Machine-learning estimates (not simulated directly).

compound & space group & case & method & remark & transition level ε(0/-) measured from the VBM [eV] \\
\hline
Mg2Ti4O9F2 & C2/m & aluminum substituting for titanium (Al_Ti) & ML-DD-RSH-CAM & further charges may be stable & 2.41 \\
cotunnite-type CaF2 & - & vanadium substituting for calcium & ML-HSE06 & further charges may be stable & 8.32 \\